Machine-learning estimates, not calculations

Task: estimate the ML-predicted r2SCAN+rVV10 result for Ni(100) (Fm$\bar{3}$m)/TiGa$_{3}$(112) (I4/mmm).
Answer: separation work 4 J m-2

Task: estimate the ML-predicted r2SCAN+rVV10 result for NiAl(110) on MgO(110) (rock salt structure) (remark: this method failed a lab check: a work of adhesion's change between two substrates).
Answer: ideal work of separation (W$_{sep}$) 2 J m-2

Q: What does ML-predicted r2SCAN+rVV10 give for P63/mmc Ru(0001) on R-3m KNdS2(0001) (remark: this method failed a lab check: work of separation)?
A: The separation work is 0.5 J m-2.

Task: estimate the ML-predicted r2SCAN+rVV10 result for CuAl(10$\bar{1}$) (C2/m)/BiAlO$_{3}$(11$\bar{2}$0) (R3c) (remark: this method failed a lab check: work of separation).
Answer: separation work 2.1 J m-2